A fitted model's guesses for known or invented materials (not calculations)

Ir (001) on an YF$_{3}$ (010) (β-YF3 type) substrate by ML-r2SCAN+rVV10 → equilibrium interfacial distance d$_{0}$ 2.38 Å